Surrogate-model predictions

{"formula": "zincblende Si0.5Ge0.5", "case": "pair made of vanadium at an interstitial site and an antimony substitutional on silicon, long-range-ordered alloy", "xc": "ML-predicted HSE", "Eb (energy released on pairing) for Sb_{Si} (q = +1) + vanadium_{i} (q = 0) + e⁻ -> (Sb_{Si}-vanadium_{i}) (q = 0) [eV]": 0.37}